## zirconium molybdenum oxide (ZrMo2O8) in C2/m, #12, Nb substitutional on Zr
ML-r2SCAN+rVV10 with HSE06 band edges results
remark: further charges may be stable
transition level ε(0/+) measured from the VBM: 3.5 eV

## β-Al0.5In0.5GaO3/β-Al0.5Ga1.5O3 on β-Ga2O3(001)
an ML model of a dielectric-dependent hybrid with spin–orbit coupling results
remark: this method failed a lab check
barrier height for electrons going from β-Al0.5In0.5GaO3 to β-Al0.5Ga1.5O3: 0.4 eV

## In-Ga compound In6Ga5 in C2/m, #12, (021) slab
ML-r2SCAN results
WF: 4.0 eV

## calcium manganese telluride (Ca2MnTe3) in Pnma, #62, neutral Te vacancy, at the Te-rich extreme
ML-r2SCAN+rVV10 results
E_form: 3.4 eV

## amorphous Hf0.6Si0.4O1.71N0.19 on monolayer WS2
ML-r2SCAN with hybrid band edges results
remark: a learned potential made the glass; this method failed a lab check
barrier height for electrons going from WS2 to Hf0.6Si0.4O1.71N0.19: 1.9 eV

## MgNi2ZnGe4N8 in P1, #1
ML-HSE06+D3 results
ΔHf: -0.3 eV/atom

## Al2O3 covered by RuSn
ML-r2SCAN results
remark: a learned potential made the glass
unrelaxed work of adhesion: 0.3 J/m^2

## a-La0.39Si0.38Ti0.23O1.08N0.48
ML-r2SCAN results
remark: a learned potential made the glass
formation energy: -2.7 eV/atom

## bismuth tantalum oxide (Bi7Ta3O18) in P1, #1, W substitutional on Ta
ML-r2SCAN with HSE06 band edges results
remark: further charges may be stable
transition level ε(−/0) measured from the VBM: 3.3 eV

## lanthanum thorium magnesium sulfide (La5ThMgS11) in Imm2, #44, (100) slab
ML-r2SCAN+rVV10 results
E_vac − E_VBM: 5.0 eV

## Cu2NiRhAu4 in P2/c, (110) surface
ML-PBEsol results
surface energy per unit area: 1.4 J/m^2

## calcium silver hafnium oxide (Ca23AgHf4O32) in P2/m, #10
ML-r2SCANh results
static k value: 15

## Al0.1875Ga0.8125N/Mg0.375Zn0.625O on In0.1875Ga0.8125N(0001)
ML-HSE06 with spin–orbit coupling results
remark: this method failed a lab check
barrier height for electrons going from Al0.1875Ga0.8125N to Mg0.375Zn0.625O: 0.0 eV

## Cu3Mg2AsO6 in R-3c
ML-HSE06 results
predicted band gap: 2.5 eV

## amorphous Hf32Sb12Se56
ML-r2SCAN with HSE06's shift results
remark: a learned potential made the glass; this method failed a lab check
predicted Tauc gap energy ET: 2.0 eV

## amorphous SiO2/HfO2 with an oxide layer of 50% Al and 50% Sm
ML-r2SCAN results
remark: a learned potential made the glass; this method failed a lab check; the HfO2 is largely crystalline
ΔVth: -0.25 V

## VCoSi contact on AlAs (001)
ML-r2SCAN results
interface energy E_int: 1.9 J/m^2

## strontium calcium magnesium antimonide (Sr6Ca5MgSb8) in Fmmm, #69
ML-r2SCAN results
bulk elastic modulus: 35 GPa

## Zn4O(OH)2 in P2, #3
ML-GW (G₀W₀@r2SCAN) results
predicted band gap: 3.4 eV

## a-Ta0.84Zn0.16O1.11N0.77
ML-r2SCAN+rVV10 results
remark: a learned potential made the glass
gravimetric density: 8.5 g/cc

## amorphous Si87Al13 oxynitride with 51% N
ML-r2SCAN+rVV10 results
remark: a learned potential made the glass
E: 170 GPa

## titanium ruthenium oxide (Ti4Ru2O) in R3m, #160
ML-r2SCAN results
G: 91 GPa

## Al (111) in contact with In2O3 (0001) (corundum structure)
ML-r2SCAN+rVV10 with HSE06 band edges results
barrier height ΦBn: -0.7 eV

## amorphous Si51Ge41Al8 oxynitride with 22% N
ML-r2SCAN+rVV10 results
remark: a learned potential made the glass
formation energy: -2.0 eV/atom